{"formula": "HfCrSn2", "sg": "Pbam", "xc": "ML-r²SCAN", "least unscreened plasma energy over polarisations [eV]": 1.96}